At the ML-r²SCAN level, non-crystalline Si0.41Ti0.32Mg0.27O1.73 (remark: a learned potential made the glass) shows a predicted gap with tail states of 3.1 eV.
At the ML-HSE level, non-crystalline silicon strontium oxynitride (Sr/(Si+Sr) = 0.19, N/(N+O) = 0.36) (remark: a learned potential made the glass) shows a predicted gap with tail states of 4.3 eV.
At the ML-r²SCAN+D3 level, non-crystalline As0.18Te0.75S0.07 (remark: a learned potential made the glass) shows a predicted gap without tail states of 0.9 eV.
According to ML-r²SCAN, non-crystalline Ti0.66Ta0.28Si0.06O2.14 (remark: a learned potential made the glass) has a predicted gap with tail states of 3.0 eV.
According to ML-r²SCAN+D3, amorphous Se29Sb12Te59 (remark: a learned potential made the glass) has a predicted gap without tail states of 0.9 eV.
According to ML-r²SCAN, non-crystalline Ge0.37Y0.29Ta0.27Al0.07O1.96 (remark: a learned potential made the glass) has a predicted gap with tail states of 4.0 eV.
At the ML-HSE level, non-crystalline Ga0.05Ge0.17Si0.11Te0.67 (remark: a learned potential made the glass) shows a predicted gap without tail states of 1.4 eV.
According to ML-HSE, non-crystalline silicon titanium lanthanum oxynitride (Ti/(Si+Ti+La) = 0.17, La/(Si+Ti+La) = 0.04, N/(N+O) = 0.36) (remark: a learned potential made the glass) has a predicted gap with tail states of 3.1 eV.
According to ML-r²SCAN+D3, non-crystalline As0.37Te0.63 (remark: a learned potential made the glass) has a predicted gap without tail states of 1.0 eV.
According to ML-r²SCAN+D3, non-crystalline Ga0.15Ge0.14Te0.6Se0.11 (remark: a learned potential made the glass) has a predicted gap without tail states of 1.0 eV.
According to ML-HSE, non-crystalline Ge0.03As0.2Te0.36Se0.41 (remark: a learned potential made the glass) has a predicted gap without tail states of 1.6 eV.
According to ML-r²SCAN, non-crystalline Ta0.83Y0.17O2.33 (remark: a learned potential made the glass) has a predicted gap with tail states of 3.6 eV.
According to ML-r²SCAN, non-crystalline Si0.53Ta0.36La0.11O2.12 (remark: a learned potential made the glass) has a predicted gap with tail states of 4.0 eV.
According to ML-HSE, non-crystalline Ga0.04Ge0.31Si0.03Te0.27Se0.35 (remark: a learned potential made the glass) has a predicted gap without tail states of 1.6 eV.
According to ML-HSE, non-crystalline silicon lanthanum aluminum titanium oxynitride (La/(Si+La+Al+Ti) = 0.31, Al/(Si+La+Al+Ti) = 0.19, Ti/(Si+La+Al+Ti) = 0.07, N/(N+O) = 0.23) (remark: a learned potential made the glass) has a predicted gap with tail states of 3.9 eV.
According to ML-r²SCAN+D3, non-crystalline Sn0.12As0.11Te0.21Se0.56 (remark: a learned potential made the glass) has a predicted gap without tail states of 1.3 eV.